Estimates for ideal, clean interfaces

Pm-3m NbIr3(100) on Fm-3m ScAs(100); ML-r2SCAN+rVV10; work per unit area to separate the interface into two free surfaces 3.8 J m-2
SrF2(111) covered by NiAl(110); ML-r2SCAN+rVV10 (remark: this method failed a lab check: work of separation); work per unit area to separate the interface into two free surfaces 0.5 J m-2
Ta3N5(001) covered by Co2FeSi(111); ML-r2SCAN+rVV10 (remark: this method failed a lab check: work of separation); work per unit area to separate the interface into two free surfaces 3.6 J m-2
Ta2Ni(110) covered by CoSi(110); ML-r2SCAN+rVV10; work per unit area to separate the interface into two free surfaces 4.9 J m-2